Al2Sr3As4 (space group #15), (001) surface plane by ML-r²SCAN+rVV10 => surface energy σ 0.76 J/m^2